| Compound | Space group | Method | Result |
|---|---|---|---|
| CrMoWTa | F-43m | ML-r2SCAN | states at the Fermi level 0.54 per eV per atom |
| CuBGe2Se6 | R3 | ML-r²SCAN+rVV10 | vibrational free energy (1000 K) -394 meV/atom |
| V10K5O27F | Pm | ML-r2SCAN | bulk over shear modulus 1.9 |
| Al2LiHf6 | P-62m | ML-r2SCAN | highest plasma frequency 5.5 eV |